Estimated by a model fitted to DFT

Task: estimate the ML-estimated r2SCAN result for Mo on interstitial sites in the 0 charge state in GeO2 (P42/mnm) (rutile).
Answer: kinetic barrier to long-range diffusion 1.37 eV

Q: What does ML-estimated HSE06 give for Cu in interstitial configuration carrying total charge +2 in SiC (F-43m) (3C)?
A: The energy barrier for diffusion (excluding formation) is 1.95 eV.

Q: What does estimated r2SCAN give for Mn_Al bound to a nearest-neighbour Al vacancy in the -4 charge state in θ-Al2O3?
A: The hopping barrier for long-range diffusion is 2.51 eV.

Task: estimate the surrogate r2SCAN result for P atom at an interstitial site in the +1 charge state in zinc-blende ZnSe.
Answer: energy barrier for diffusion (excluding formation) 0.78 eV

Q: What does ML-HSE06 give for interstitially diffusing Sn with charge +2 in ZrO2 (P42/nmc) (tetragonal)?
A: The migration barrier is 1.79 eV.

Q: What does ML-predicted r2SCAN give for In_i^+1 in ZnO (P63mc) (wurtzite)?
A: The kinetic barrier to long-range diffusion is 0.83 eV.